Just to confirm, the room-temperature ML-estimated highest zone-center phonon frequency of Sr2CoTaO6 is 874 cm⁻¹.